Estimated by a model fitted to DFT

With ML-predicted r²SCAN+rVV10, we obtain for BaMoO₃ (100) on a Fe (110) substrate a work of separation W_sep of 2.84 J m⁻². With ML-predicted r²SCAN+rVV10, we obtain for RuS₂ (100) on a NaMgF₃ (101) substrate a work of separation W_sep of 0.61 J m⁻². With ML-predicted r²SCAN+rVV10, we obtain for SrHg (100) on a Na (100) substrate a work of separation W_sep of 0.89 J m⁻². Calculations on P4132 Mo3Al2C(110) on P-62m Pt2Ge(10-10) with ML-predicted r²SCAN+rVV10 yield a work of separation W_sep of 4.17 J m⁻². Calculations on Pnma ZrPtGe(100) on R-3m RbLaO2(10-14) with ML-predicted r²SCAN+rVV10 (remark: this method failed a lab check: work of separation) yield a work of separation W_sep of 1.85 J m⁻². Calculations on NbRu (101) on a cubic GeTe (100) substrate with ML-predicted r²SCAN+rVV10 (remark: this method failed a lab check: work of separation) yield a work of separation W_sep of 2.47 J m⁻². With ML-predicted r²SCAN+rVV10, we obtain for TiIr₃ (110) on an orthorhombic CaSnO₃ (010) substrate (remark: this method failed a lab check: work of separation) a work of separation W_sep of 2.91 J m⁻². With ML-predicted r²SCAN+rVV10, we obtain for YN (100) on a Bi₂TeO₆ (010) substrate a work of separation W_sep of 1.85 J m⁻². With ML-predicted r²SCAN+rVV10, we obtain for Pm-3n V3Sb(110) on P-6m2 LiPd(10-10) a work of separation W_sep of 4.14 J m⁻². Calculations on LuIr₂ (100) on a NbP (001) substrate with ML-predicted r²SCAN+rVV10 yield a work of separation W_sep of 4.32 J m⁻². Calculations on AcH₂ (111) on a Pd₂B (010) substrate with ML-predicted r²SCAN+rVV10 yield a work of separation W_sep of 2.19 J m⁻². With ML-predicted r²SCAN+rVV10, we obtain for the HfN (001)–Zn (0001) interface (remark: this method has passed no lab check, and failed one on pairs that react) a work of separation W_sep of 1.9 J m⁻². Calculations on LiBr (100) on a monoclinic Ga₂O₃ (100) substrate with ML-predicted r²SCAN+rVV10 yield a work of separation W_sep of 0.32 J m⁻². With ML-predicted r²SCAN+rVV10, we obtain for V₈N (100) on a SrS (100) substrate (remark: this method failed a lab check: work of separation) a work of separation W_sep of 1.4 J m⁻². Calculations on LaNi₂ (111) on a Ti (0001) substrate with ML-predicted r²SCAN+rVV10 yield a work of separation W_sep of 2.86 J m⁻². Calculations on AlInAs₂ (112) [zincblende (110)] on a KMgH₃ (110) substrate with ML-predicted r²SCAN+rVV10 yield a work of separation W_sep of 1.07 J m⁻².